Machine-learning estimates, not calculations

Compound	Theory	Remark	Work of separation per unit area [J/m²]
orthorhombic ZrPtGe(101) on top of cubic YPd<sub>3</sub>(100)	estimated r2SCAN+rVV10	-	3.3
P42/mnm CoGa3(100) on Pm-3m NbIr3(100)	estimated r2SCAN+rVV10	-	4.75
D0a Cu<sub>3</sub>Al(100) on top of cubic PrB<sub>6</sub>(111)	estimated r2SCAN+rVV10	-	1.98
hexagonal close-packed Os(10-11) on top of TaN(10-11) [P-62m]	estimated r2SCAN+rVV10	-	4.52
tetragonal TiAl(001) on top of tetragonal PbTiO<sub>3</sub>(100)	estimated r2SCAN+rVV10	this method failed a lab check: work of separation	3.83
ε-Ni<sub>3</sub>N(10-11) on top of cubic antiperovskite Na<sub>3</sub>OCl(110)	estimated r2SCAN+rVV10	this method failed a lab check: work of separation	1.43
cubic Fe<sub>4</sub>N(110) on top of orthorhombic CsO(011)	estimated r2SCAN+rVV10	this method failed a lab check: work of separation	0.45
P63/mmc MnAs(10-10) on Pm-3m ScRh3(100)	estimated r2SCAN+rVV10	-	3.25